Estimated by a model fitted to DFT

surrogate r2SCAN+rVV10 run on hexagonal NbAu₂(112̄0)/orthorhombic LaGaO₃(100) stack (remark: this method failed a lab check: work of separation) finished: W_sep = 1.5 J/m2